Estimates for ideal, clean interfaces

Formula & Method & Remark & Work of separation [J/m²] \\
\hline
CuAl2 (110) on a rhombohedral Al2O3 (0001) substrate & estimated r²SCAN+rVV10 & this method failed a lab check: work of separation & 2.05 \\